Learned estimates of DFT results for known or invented materials (not first-principles results).

Formula  Functional  Remark  Mean coordination of the cations
In-Sn-Si-Ga-O glass (cation ratio In:Sn:Si:Ga = 65:19:9:7)  ML-r2SCAN+rVV10  a learned potential made the glass  5.48
Te-Sr-O glass (cation ratio Te:Sr = 63:37)  ML-r2SCAN+rVV10  a learned potential made the glass  5.00
Zn-Ga-Hf-O glass (cation ratio Zn:Ga:Hf = 64:29:7)  ML-r2SCAN+rVV10  a learned potential made the glass  4.39
Al-La-Zr-Ge-O glass (cation ratio Al:La:Zr:Ge = 41:42:10:7)  ML-r2SCAN+rVV10  a learned potential made the glass  5.64
Te-Zn-B-In-O glass (cation ratio Te:Zn:B:In = 37:32:18:13)  ML-r2SCAN+rVV10  a learned potential made the glass  4.22
Sr/B-doped TiO2 glass (10 cation % Sr and 4 cation % B)  ML-r2SCAN+rVV10  a learned potential made the glass  5.80
(Bi0.62La0.38)2O3 glass  ML-r2SCAN+rVV10  a learned potential made the glass  5.31
Zr-La-Y-Ba-O glass (cation ratio Zr:La:Y:Ba = 56:31:10:3)  ML-r2SCAN+rVV10  a learned potential made the glass  6.56